Values estimated by a neural network for real and hypothetical materials (not simulated directly)

Q: What does ML-r2SCAN+rVV10 give for CoAl(110) in contact with BaO-terminated BaTiO₃(001) (remark: this method failed a lab check)?
A: The reversible work per unit area to separate the interface into two free surfaces is 0.66 J m-2.

Q: What does ML-r2SCAN+rVV10 give for Ga(010) in contact with Zr-terminated SrZrO₃(010) (remark: this method failed a lab check)?
A: The reversible work per unit area to separate the interface into two free surfaces is 0.93 J m-2.